crystal; symmetry; system; theory; remark; result
trigonal ZnMn₃Nb₂O₉; P3c1, #158; -; ML-r²SCAN+U+rVV10; -; predicted band gap Eg 2.23 eV
VN(100)/ML ZrS₂ contact; -; -; ML-r²SCAN+rVV10 with HSE06 band edges; this method failed a lab check; barrier height ΦBn 0.31 eV
amorphous Ti70Zr23Ta7 oxide; -; -; ML-r²SCAN+rVV10; a learned potential made the glass; Young's modulus of elasticity 126 GPa
La2Ac4O6Te3; Fmmm; -; ML-r²SCAN+rVV10; -; bulk elastic modulus 72 GPa
rhombohedral K₂Y₂NpS₆; R3m, #160; -; ML-r²SCAN+rVV10; without LO-TO splitting; highest-frequency Γ mode without LO–TO splitting 307 cm-1
HfThO4; P-1; interstitial Hf; ML-r²SCAN with HSE06 band edges; further charges may be stable; (1+/0) defect level above the top of the valence band 4.83 eV
tetragonal SrCaAgF₅; P4/nmm, #129; -; ML-r²SCAN+U; -; predicted band gap Eg 2.79 eV
monoclinic Pr₂Ni₅B₄; C2/m, #12; -; ML-DFT (r2SCAN); -; elastic shear modulus 71 GPa
tetragonal Pt₃As₂O₉; P4bm, #100; -; ML-r²SCAN+U+rVV10; -; electron effective mass m* 0.87 mₑ
orthorhombic BaPd; Pnma, #62; -; ML-DFT (r2SCAN); -; predicted band gap Eg 0.00 eV
tetragonal ZrFeGe₂; P4/nmm, #129; -; ML-DFT (r2SCAN); -; intrinsic resistivity at 300 K 36.2 μΩ·cm
orthorhombic BaSr₂Be₆As₆; Pnma, #62; V_Sr defect; ML-hybrid DFT (HSE06); further charges may be stable; (0/1-) defect level above the top of the valence band 0.00 eV